ML estimates (not first-principles results).

When B4 Lu1 Ti4 [Cc] is calculated with ML-r2SCAN, the reflectance (dip in reflectance) is 42.3 %.
When Co6 Ga1 La2 Y2 Zn1 [P4/mbm] is calculated with ML-r2SCAN, the reflectance (dip in reflectance) is 50.5 %.